Machine-learning estimates for known or invented materials:

We ran ML-r2SCAN+rVV10 on B2 Te3 (Cc) (for T = 300 K) and found that its four phonon percent of heat carrying phonons scattering is 5.17. We ran ML-r2SCAN+rVV10 on ordered ZnTe0.75Se0.25 (P-43m) (for T = 300 K) and found that its four phonon percent of heat carrying phonons scattering is 17.2. We ran ML-r2SCAN+rVV10 on Ge1 In2 Te1 (I-42d) (for T = 300 K) and found that its four phonon percent of heat carrying phonons scattering is 20.1. We ran ML-r²SCAN on Mn1 Se5 Zn4 (Cm) (for T = 300 K) and found that its four phonon percent of heat carrying phonons scattering is 15.5. When Se1 Si1 Te1 (Ima2) (for T = 300 K) is calculated with ML-r2SCAN+rVV10, the four phonon percent of heat carrying phonons scattering is 21.2. We ran ML-r2SCAN+U on F20 Ga2 In2 K2 Ni5 (P-1) (for T = 300 K) and found that its four phonon percent of heat carrying phonons scattering is 21.3. We ran ML-r2SCAN+rVV10 on Ag1 Sc1 Te2 (Cmce) (for T = 300 K) and found that its four phonon percent of heat carrying phonons scattering is 15.9. We ran ML-r²SCAN on Ag6 Li4 O10 S5 Zr5 (P1) (for T = 300 K) and found that its four phonon percent of heat carrying phonons scattering is 20.8. When Hf1 O4 Pd1 (Cmmm) (for T = 300 K) is calculated with ML-r²SCAN, the four phonon percent of heat carrying phonons scattering is 5.9. When In4 K2 Li6 S1 Se5 Te4 (P21) (for T = 300 K) is calculated with ML-r²SCAN, the four phonon percent of heat carrying phonons scattering is 15.0. We ran ML-r2SCAN+U on Cu1 O24 Sc1 Ti11 (C2/m) (for T = 300 K) and found that its four phonon percent of heat carrying phonons scattering is 11.6. We ran ML-r²SCAN on Al3 B1 Mn2 N30 Zn1 (P21/m) (for T = 300 K) and found that its four phonon percent of heat carrying phonons scattering is 27.3. When B2 Ba2 Cu1 O6 (C2/m) (for T = 300 K) is calculated with ML-r²SCAN, the four phonon percent of heat carrying phonons scattering is 12.8. We ran ML-r²SCAN on Sr4TiSn5O16 (Cm) (at 300 K) and found that its four phonon percent of heat carrying phonons scattering is 5.39. We ran ML-r²SCAN on O5 Pa2 (C2/c) (for T = 300 K) and found that its four phonon percent of heat carrying phonons scattering is 7.7. We ran ML-r2SCAN+U on Na2 O4 Pd1 Ti1 (I4/mmm) (for T = 300 K) and found that its four phonon percent of heat carrying phonons scattering is 14.1. When Br2 Cl1 Fe3 O9 Se3 (P21/m) (for T = 300 K) is calculated with ML-r2SCAN+U, the four phonon percent of heat carrying phonons scattering is 15.6. We ran ML-r²SCAN on Ag2 P2 Th1 (P-3m1) (for T = 300 K) and found that its four phonon percent of heat carrying phonons scattering is 25.0. When Mg4SnGe (R-3m) (at 300 K) is calculated with ML-r²SCAN, the four phonon percent of heat carrying phonons scattering is 5.75. When As6 Mn1 O24 W4 (R-3) (for T = 300 K) is calculated with ML-r2SCAN+U, the four phonon percent of heat carrying phonons scattering is 20.5. When As1 Mg1 O6 Ta1 (P-31c) (for T = 300 K) is calculated with ML-r²SCAN, the four phonon percent of heat carrying phonons scattering is 5.23. We ran ML-r²SCAN on Cu1 O1 Te1 Y1 (Fdd2) (for T = 300 K) and found that its four phonon percent of heat carrying phonons scattering is 17.9. We ran ML-r²SCAN on Fe4SnGe3O14 (Cc) (at 300 K) and found that its four phonon percent of heat carrying phonons scattering is 5.56. When Cr3 Ga1 O6 (Pnma) (for T = 300 K) is calculated with ML-r2SCAN+U, the four phonon percent of heat carrying phonons scattering is 3.54. We ran ML-r²SCAN on Co1 P1 S1 (P21/c) (for T = 300 K) and found that its four phonon percent of heat carrying phonons scattering is 2.67. We ran ML-r²SCAN on Ba1 P10 Sn7 (P1) (for T = 300 K) and found that its four phonon percent of heat carrying phonons scattering is 11.9. We ran ML-r²SCAN on K4Na6Th5P10 (P63/m) (at 300 K) and found that its four phonon percent of heat carrying phonons scattering is 6.1. We ran ML-r²SCAN on GaSiO3 (P-31m) (at 300 K) and found that its four phonon percent of heat carrying phonons scattering is 2.47. We ran ML-r2SCAN+U on Cs2CoSiO4 (Cmc21) (at 300 K) and found that its four phonon percent of heat carrying phonons scattering is 15.2. We ran ML-r²SCAN on Al7 S10 (R32) (for T = 300 K) and found that its four phonon percent of heat carrying phonons scattering is 6.8. When O4 Ra2 V1 (Imma) (for T = 300 K) is calculated with ML-r2SCAN+U, the four phonon percent of heat carrying phonons scattering is 14.7. When Cl3 Y1 (C2/m) (for T = 300 K) is calculated with ML-r2SCAN+U+rVV10, the four phonon percent of heat carrying phonons scattering is 25.1.